Predictions of a model fitted to DFT for materials that may not exist (not simulated directly):

monoclinic ZrO$_2$(110) covered by bcc Mo(100), lattice match 3 by ML-r²SCAN+rVV10 (remark: this method failed a lab check) => work of separation 2.1 J/m²
Cu$_2$TeS$_2$ (space group C2/m) by ML-r²SCAN+rVV10 => shear modulus 15 GPa
NaLi2Ga3Sb2S2I2 (space group Pmc21) by ML-r²SCAN+rVV10 => bulk modulus 31 GPa
intermetallic Mg$_8$Sc$_6$Zn$_3$Pt$_3$ (space group C2/m), single Pt ↔ Zn site swap, charge: 0 by ML-r²SCAN => energy to exchange two nearby atoms 0.3 eV
Hf5Si3 on Si(001), with segregated Sc by ML-r²SCAN with HSE06 band edges (remark: this method failed a lab check) => electron barrier 0.3 eV
NaFe3In6Si6O21(BO3)3F (space group R3m), F migration by the vacancy mechanism, charge: -1, path: the easiest by ML-r²SCAN+U on a learned potential's paths => migration barrier 4.3 eV
intermetallic Ca$_2$Pd$_2$Sr(112) slab (space group Immm) by ML-r²SCAN => surface energy 0.7 J/m2
a-SiO$_2$–ZnO (97 mol% SiO$_2$, 3 mol% ZnO) by ML-r²SCAN (remark: a learned potential made the glass) => static dielectric constant 3.9
KCa$_3$TlIn$_8$Br$_{20}$ (space group P2/c) by ML-HSE06 => predicted band gap 3.4 eV
Sr$_3$B$_2$N$_4$ (space group Cmmm) by ML-r²SCAN => predicted band gap 2.3 eV
Mn5FeO12 (space group C2/m), (100) surface, from the bulk band edges by ML-HSE06 => ionization energy 8.7 eV
a-ZrO$_2$-HfO$_2$-SiO$_2$ (molar ratio 81:12:7) by ML-r²SCAN with HSE06's shift (remark: a learned potential made the glass; this method failed a lab check) => predicted Tauc gap 5.1 eV